# Approximate values from a learned model for known or invented materials

With ML-DFT-HSE06, we obtain for Cd2SnP2Se(001) surface (I-4m2) (from the bulk band edges) an ionization potential of 5.18 eV.

Calculations on the (11-1) surface of Rb4Ga2O5 (C2/c) (from the bulk band edges) with ML-DFT-HSE06 yield an ionization potential of 4.13 eV.

With ML-DFT-HSE06, we obtain for GeMo2O6(001) surface (Pbcn) (from the bulk band edges) an ionization potential of 6.19 eV.

With ML-DFT-HSE06, we obtain for NaFe3SbO6(10-11) surface (R-3c) (from the bulk band edges) an ionization potential of 4.76 eV.

With ML-r²SCAN+U, we obtain for the (010) facet of FeTaO4 (iron orthotantalate) (Cmcm) (from the bulk band edges) an ionization potential of 8.43 eV.

Calculations on Al2VO4(010) surface (Pmmn) (from the bulk band edges) with ML-r²SCAN+U yield an ionization potential of 3.39 eV.

Calculations on Ce2N2S(001) surface (I4/mmm) (from the bulk band edges) with ML-DFT-r2SCAN yield an ionization potential of 5.92 eV.

With ML-DFT-r2SCAN, we obtain for the (11-20) facet of CaTiO3 (calcium titanium trioxide) (R3c) (from the bulk band edges) an ionization potential of 6.84 eV.